Compound	Space group	System	Functional	Remark	Result
Pt8Ag5Cu7Al5	#8	(010) slab	ML-r²SCAN+rVV10	-	surface energy σ 1.8 J m⁻²
SnLa12Sb3	#47	(103) slab	ML-r²SCAN	-	surface energy σ 0.8 J m⁻²
AgCO2F2	P21/c	-	ML-HSE	-	predicted energy gap 2.0 eV
AlSb–In0.3125Al0.375Ga0.3125Sb heterointerface, (001) orientation, at the in-plane lattice constant of In0.25Al0.75Sb	-	-	ML-HSE06 + SOC	this method failed a lab check	VBM of AlSb relative to In0.3125Al0.375Ga0.3125Sb -0.3 eV